# Neural-network predictions (not calculations)

Compound  Functional  Remark  n-type Schottky barrier height [eV]
orthorhombic Nb2B3(010)/rhombohedral Sr3P2O8(01-15) Schottky contact  ML-r2SCAN+rVV10 with HSE06 band edges  this method failed a lab check  2.28